# ML estimates for known or invented materials (not calculations)

Task: estimate the ML-r2SCAN with HSE06 band edges result for a Ni₂Ge contact to N-terminated diamond (100) (remark: this method failed a lab check).
Answer: φBn 3.1 eV

Q: What does ML-r2SCAN with HSE06 band edges give for a HfMo₂ contact to diamond (100) (remark: this method failed a lab check)?
A: The φBn is 4.0 eV.

Task: estimate the ML-r2SCAN with HSE06 band edges result for a NbRh contact to CdS (0001) (remark: this method failed a lab check).
Answer: φBn -0.1 eV

Task: estimate the ML-r2SCAN with HSE06 band edges result for a RhTe contact to Cd₂SeTe (110) (remark: this method failed a lab check).
Answer: φBn 0.2 eV

Task: estimate the ML-r2SCAN with HSE06 band edges result for a Nb₃Sb contact to SiGe (110) (remark: this method failed a lab check).
Answer: φBn 0.6 eV

Q: What does ML-r2SCAN with HSE06 band edges give for an AgZn contact to F-terminated diamond (111) (remark: this method failed a lab check)?
A: The φBn is 0.6 eV.

Task: estimate the ML-r2SCAN with HSE06 band edges result for a V₂Ga₅ contact to Si (111) (remark: this method failed a lab check).
Answer: φBn 0.6 eV

Q: What does ML-r2SCAN with HSE06 band edges give for a CaSi contact to AlGaN₂ (10-10) (remark: this method failed a lab check)?
A: The φBn is 1.6 eV.

Task: estimate the ML-r2SCAN with HSE06 band edges result for a TaPt₃ contact to Ge (100) (remark: this method failed a lab check).
Answer: φBn 0.6 eV

Q: What does ML-r2SCAN with HSE06 band edges give for a NiAs contact to ZnO (000-1) (remark: this method failed a lab check)?
A: The φBn is 0.5 eV.

Q: What does ML-r2SCAN with HSE06 band edges give for Zr2Rh on α-Ga2O3(0001) (remark: this method failed a lab check)?
A: The φBn is 0.0 eV.

Task: estimate the ML-r2SCAN with HSE06 band edges result for ZrPd3 on 6H-SiC(0001) (remark: this method failed a lab check).
Answer: φBn 1.3 eV

Task: estimate the ML-r2SCAN with HSE06 band edges result for a NbSn₂ contact to AlGaN₂ (10-10) (remark: this method failed a lab check).
Answer: φBn 1.7 eV

Task: estimate the ML-r2SCAN with HSE06 band edges result for a Hf₂Ga₃ contact to Si (100), with segregated In (remark: this method failed a lab check).
Answer: φBn 0.4 eV

Q: What does ML-r2SCAN with HSE06 band edges give for a ZrCu₅ contact to SiGe (110) (remark: this method failed a lab check)?
A: The φBn is 0.5 eV.

Task: estimate the ML-r2SCAN with HSE06 band edges result for YGa2 on AlGaN2(000-1) (remark: this method failed a lab check).
Answer: φBn 1.7 eV

Q: What does ML-r2SCAN with HSE06 band edges give for a NbN contact to ZnO (000-1) (remark: this method failed a lab check)?
A: The φBn is 0.1 eV.

Task: estimate the ML-r2SCAN with HSE06 band edges result for a NiB contact to diamond (111) (remark: this method failed a lab check).
Answer: φBn 4.5 eV

Q: What does ML-r2SCAN with HSE06 band edges give for a TaC contact to AlGaN₂ (10-10) (remark: this method failed a lab check)?
A: The φBn is 1.5 eV.

Task: estimate the ML-r2SCAN with HSE06 band edges result for an YGa₆ contact to Si (111) (remark: this method failed a lab check).
Answer: φBn 0.4 eV

Task: estimate the ML-r2SCAN with HSE06 band edges result for an Er₅Si₃ contact to diamond (111) (remark: this method failed a lab check; 4f levels left out).
Answer: φBn 4.1 eV

Q: What does ML-r2SCAN with HSE06 band edges give for a HfIr₃ contact to AlGaAs₂ (110) (remark: this method failed a lab check)?
A: The φBn is 0.8 eV.

Q: What does ML-r2SCAN with HSE06 band edges give for a TiPdGe contact to InGaP₂ (001) (remark: this method failed a lab check)?
A: The φBn is 0.8 eV.

Q: What does ML-r2SCAN with HSE06 band edges give for a Sc₃RuC₄ contact to O-terminated diamond (111) (remark: this method failed a lab check)?
A: The φBn is 3.9 eV.